Predictions of a model fitted to DFT for real and hypothetical materials

ML-r2SCAN run on Y₆O₅F₈ (space group P2₁/c) finished: vibrational Helmholtz free energy at 298 K = 24 meV atom⁻¹
ML-r2SCAN run on Cr₂Ag(FeO₃)₂ (space group P1̄) finished: spacing between the uppermost valence band and the next one of like spin = 0.115 eV
ML-r2SCAN run on BaGeF₆ (space group P3̄1c) finished: birefringence = 0.017
ML-r2SCAN run on MoFeRuP (space group F4̄3m) finished: reflectance at a wavelength of 550 nm = 57.6 %